# Surrogate-model predictions for possibly hypothetical materials

At the ML-r²SCAN+U and HSE06 level, MnGaIrO₄ (P4₁22) shows a static dielectric constant ε_0 of 11.6.
According to ML-DFT-r2SCAN, Lu₂CuS₂O₁₄Te₂ (P1̄) has a static dielectric constant ε_0 of 9.1.
At the ML-r²SCAN and r²SCAN+rVV10 level, HfBa₂S₄ (I4/mmm) shows a static dielectric constant ε_0 of 29.5.
At the ML-DFT-HSE06 level, ZnZrLuScO₆ (P2₁) shows a static dielectric constant ε_0 of 23.5.
According to ML-DFT-r2SCAN, MgIn₂S₄ (magnesium indium sulfide) (Fd3̄m) has a static dielectric constant ε_0 of 11.4.
According to ML-DFT-r2SCAN, Zr₂O₉As₂ (P1̄) has a static dielectric constant ε_0 of 10.3.
According to ML-r²SCAN and HSE06, KGaF₄ (potassium tetrafluorogallate) (Pnma) has a static dielectric constant ε_0 of 6.9.
According to ML-DFT-r2SCAN, In₃PdK₃O₈ (Pnnm) has a static dielectric constant ε_0 of 9.9.
At the ML-DFT-r2SCAN level, V₄Al₂O₁₃ (C2/m) shows a static dielectric constant ε_0 of 31.7.
According to ML-DFT-r2SCAN, Ra2LaBiO6 (R-3) has a static dielectric constant ε_0 of 26.3.
According to ML-DFT-r2SCAN, HfCaSi₃O₉ (P6̄c2) has a static dielectric constant ε_0 of 7.6.
At the ML-DFT-r2SCAN level, FeTaO4 (I41md) shows a static dielectric constant ε_0 of 53.2.
At the ML-DFT-HSE06 level, Al₇GaY₈O₂₄ (R3̄) shows a static dielectric constant ε_0 of 22.2.
According to ML-r²SCAN+U and HSE06, Cu₄GeW₂Se₂O₁₅ (C2) has a static dielectric constant ε_0 of 12.9.
According to ML-r²SCAN+U, with HSE06's ε∞, V₂GaCoSr₄O₁₂ (P1̄) has a static dielectric constant ε_0 of 43.5.
According to ML-r²SCAN+U, Cr₃Ca₂O₈ (P1̄) has a static dielectric constant ε_0 of 15.7.